tungsten diselenide monolayer contacted by nickel(100) / ML-r2SCAN+rVV10 with HSE06 band edges (remark: this method failed a lab check) / Φ_Bn: 0.84 eV
palladium disulfide monolayer contacted by niobium(100) / ML-r2SCAN+rVV10 with HSE06 band edges (remark: this method failed a lab check) / Φ_Bn: 1.39 eV
platinum disulfide monolayer contacted by titanium diselenide / ML-r2SCAN+rVV10 with HSE06 band edges (remark: this method failed a lab check) / Φ_Bn: 1.18 eV
monolayer MoSe2 on VTe2 / ML-r2SCAN+rVV10 with HSE06 band edges (remark: this method failed a lab check) / Φ_Bn: 1.03 eV